# Predictions of a model fitted to DFT for real and hypothetical materials (not calculations)

formula; symmetry; functional; static dielectric constant
LiTi3MnNiSnO12; Imma; ML-r²SCAN+U and HSE06; 32